{"formula": "M-HoO4Ta", "xc": "ML-DFT (r2SCAN)", "total IR intensity [km/mol]": 5819}
{"formula": "AgCaGaTe3", "sg": "Cm", "xc": "ML-r²SCAN+rVV10 and r²SCAN", "total IR intensity [km/mol]": 1029}
{"formula": "monoclinic F7GeY", "sg": "#4", "xc": "ML-DFT (r2SCAN)", "total IR intensity [km/mol]": 2889}
{"formula": "trigonal CaMnO6Te", "sg": "#149", "xc": "ML-r²SCAN+U", "total IR intensity [km/mol]": 6784}
{"formula": "tetragonal Cl4GaPb", "sg": "#112", "xc": "ML-DFT (r2SCAN)", "total IR intensity [km/mol]": 1275}
{"formula": "orthorhombic Cl4Cs2Mn", "sg": "#62", "xc": "ML-r²SCAN+U+rVV10 and HSE06", "total IR intensity [km/mol]": 679}
{"formula": "trigonal O6PtSrW", "sg": "#149", "xc": "ML-DFT (r2SCAN)", "total IR intensity [km/mol]": 7564}
{"formula": "monoclinic AgCr2GaO8", "sg": "#12", "xc": "ML-DFT (r2SCAN)", "total IR intensity [km/mol]": 8955}
{"formula": "orthorhombic CuMgO2", "sg": "#67", "xc": "ML-r²SCAN and HSE06", "total IR intensity [km/mol]": 2338}
{"formula": "monoclinic Ge2S4Si", "sg": "#14", "xc": "ML-r²SCAN+rVV10 and r²SCAN", "total IR intensity [km/mol]": 2853}
{"formula": "Ba2Zr6O13", "sg": "C2/m", "xc": "ML-r²SCAN+U and HSE06", "total IR intensity [km/mol]": 25931}
{"formula": "Ra10Ti10Hg5Te14O21", "sg": "P-1", "xc": "ML-r²SCAN+U and HSE06", "total IR intensity [km/mol]": 21334}